Within ML-r2SCAN, In in Mo at 800 K is found to have a GB segregation free energy of -0.90 eV.

Within ML-r2SCAN, Ru3Pd2 (P21/m, no. 11) is found to have a bulk modulus B_0 of 259 GPa.

BiMgGaS4 (P4/nnc, no. 126) was studied in ML-HSE06, where its predicted bandgap energy equals 2.09 eV.

Within ML-HSE06 with spin–orbit coupling, In0.25Al0.75As/In0.625Ga0.375As on In0.3125Ga0.6875As0.9375P0.0625(001) (remark: this method failed a lab check) is found to have a valence-band offset (In0.25Al0.75As minus In0.625Ga0.375As) of -0.51 eV.

a-Sn0.66Ga0.25Zn0.09O1.785 was studied in ML-r2SCAN (remark: a learned potential made the glass), where its static relative permittivity ε_r equals 14.0.

the triclinic EuMo6S8(101) surface was studied in ML-r2SCAN, where its workfunction equals 4.84 eV.

Within ML-HSE06, N replacing S (N_S) in Ag2BeSnS4 (I-4, no. 82) (remark: further charges may be stable) is found to have a (0/-1) thermodynamic transition level above the valence band edge of 0.60 eV.

An O vacancy (V_O) in Zn4LaO(LuO3)3 (Cm, no. 8) was studied in ML-DD-RSH-CAM (remark: further charges may be stable), where its (0/-1) thermodynamic transition level above the valence band edge equals 5.35 eV.

the YNbTc2(012) surface (Pnma, no. 62) was studied in ML-r2SCAN, where its γ_surf equals 2.12 J m-2.

MgSe/GaAs1−xSbx (x = 0.4375), (001) orientation, at the in-plane lattice constant of InP was studied in ML-HSE06 with spin–orbit coupling (remark: this method failed a lab check), where its conduction-band offset (GaAs0.5625Sb0.4375 minus MgSe) equals -0.54 eV.

Within ML-r2SCAN+rVV10 with HSE06 band edges, monolayer GaTe in contact with PtTe2 (remark: this method failed a lab check) is found to have an n-type barrier height of 0.79 eV.

Fm-3m K2O(110) on P42/mnm ZnF2(101) was studied in ML-r2SCAN+rVV10 with HSE06 band edges, where its valence-band offset (K2O minus ZnF2) equals 3.82 eV.

Within ML-r2SCAN, the Ta2Co6B(110) surface (Fm-3m, no. 225) is found to have a workfunction of 4.57 eV.

Sc6U2Fe2O17 (C2/c) was studied in ML-r2SCAN, quasi-harmonic to first order, where its α_V/3 at 300 K (r2SCAN) equals 7.9 ×10⁻⁶ K⁻¹.

The dilute limit of Cu doping in tantalum metal (Im-3m, no. 229) was studied in ML-r2SCAN, where its solution energy referenced to the solute's elemental chemical potential equals 0.69 eV.

BaRh2GeP (I4mm, no. 107) was studied in ML-r2SCAN (remark: without LO-TO splitting), where its top zone-centre optical mode equals 330 cm^-1.

the stannic oxide(001) surface (Pnma, no. 62) was studied in an ML model of the study of adsorption in HSE06 (starting from r2SCAN's structures), where its OH adsorption energy (HSE06) equals 1.84 eV.

Within ML-r2SCAN+rVV10 with HSE06 band edges, an orthorhombic Pb3O4(110)/rhombohedral La2GeI2(0001) heterostructure is found to have a valence-band offset (Pb3O4 minus La2GeI2) of -0.55 eV.

Within ML-RPBE, the (105) surface of Rh2Ir2Pt (I4/mmm) is found to have a DFT-RPBE adsorption energy E_ads of N of -0.21 eV.

Within ML-r2SCAN+rVV10, a neutral Cl vacancy in AlI3Cl4 (Pmn21) (Cl-rich) is found to have an energy of formation of 1.87 eV.

Within ML-r2SCAN+rVV10 with HSE06 band edges, monolayer MoSe2 in contact with TiTe2 (remark: this method failed a lab check) is found to have an n-type barrier height of 1.15 eV.

W2Ir2PtN5 (F-43m, no. 216) was studied in ML-r2SCAN, where its bulk modulus B_0 equals 333 GPa.

Within ML-r2SCAN, Ti6In2Si (P-62m, no. 189) (remark: without LO-TO splitting) is found to have a top zone-centre optical mode of 372 cm^-1.

Within ML-r2SCAN, the LaAgPF(103) surface (P4/nmm, no. 129) is found to have a VBM depth below vacuum of 3.72 eV.

Within ML-r2SCAN, the strontium orthophosphate(102) surface (P21/c, no. 14) is found to have a VBM depth below vacuum of 5.59 eV.

Within ML-r2SCAN, Zr2VGa2 (P4/mbm, no. 127) is found to have a free-carrier plasma frequency of 1.69 eV.

Within ML-HSE06, interstitial As in Al2SbAs (I-42d) (remark: further charges may be stable) is found to have a (0/-1) thermodynamic transition level above the valence band edge of 0.90 eV.

Within ML-r2SCAN+rVV10, Li10Mg7CuSb11F7 (Cmcm, no. 63) is found to have a modulus of elasticity in shear of 26.2 GPa.

Within ML-r2SCAN, the (11-21) surface of Pt3O (P6222) is found to have a γ_surf of 1.10 J m-2.

Within ML-r2SCAN+rVV10, C14H15ClBr4O (P-1, no. 2) is found to have a m_e* of 5.5 m_e.

Within an ML model of a learned potential, a-As22Se34Si20Te24 is found to have a density ρ of 3.98 g cm⁻³.

Within ML-r2SCAN, Ba3Na5Y2Te15As5 (P-1, no. 2) is found to have a bulk modulus B_0 of 22.7 GPa.